Properties predicted by machine learning for known or invented materials.

Within ML-r²SCAN, Co3B2W3 (P4/mmm) is found to have a mean phonon frequency of 280 cm-1.
Ag7CrF12 (I4mm) was studied in ML-r2SCAN+U, where its spin polarisation at Fermi level equals 97 %.
Within ML-r²SCAN, VAgGeO4 (I-4) (at 300 K) is found to have a tunnelling percent of conductivity of 13.6.
Within ML-r²SCAN, Ni3La5 (Cmmm) is found to have a unscreened plasma energy of free electrons of 3.02 eV.
Within ML-r²SCAN, InNi2Nd (Fm-3m) is found to have an interband ε2 (2 eV) of 15.5.
Within ML-r2SCAN shifted to the HSE06 gap, Ba3CuKF9 (P-6c2) is found to have an efficiency of an ideal solar cell 0.5 μm thick by direct absorption of 0.1 %.
non-crystalline P17Ga9.3Si5.8O67.9 was studied in ML-r2SCAN+rVV10 (remark: a learned potential made the glass), where its mean coordination of the cations equals 4.14.
Ta7Na2Pb2 (Fd-3m) was studied in ML-r²SCAN, where its net moment equals 0.001 μB/atom.
Pd13Sb2 (P-1) was studied in ML-r²SCAN, where its states at Fermi level equals 0.570 per eV per atom.
Ga2Cr (I4/mmm) was studied in ML-r²SCAN, where its interband ε2 (3 eV) equals 22.5.
A neutral Ag vacancy in Co7Si7Ag7Pd13Pt2 (Amm2) was studied in ML-r²SCAN, where its change of the net moment by a vacancy equals 0.010 μB.
Rh9IrNi4Ti9 (Cm) was studied in ML-r²SCAN, where its interband ε2 (1.5 eV) equals 30.1.
Sr4Si7SnIr6Au2 (P-4m2) was studied in ML-r²SCAN, where its reflectance (550 nm) equals 52.6 %.
Within ML-r2SCAN shifted to the HSE06 gap, PrCsP4O12 (P2_1) is found to have a direct absorption at 589 nm of 0.0 per μm.
Within ML-r2SCAN+rVV10, AgYCa2Te4 (P2/m) is found to have an elastic constant (C33) of 75 GPa.
Within ML-r²SCAN, CaFeAl9 (P63/mmc) is found to have a net moment of 0.001 μB/atom.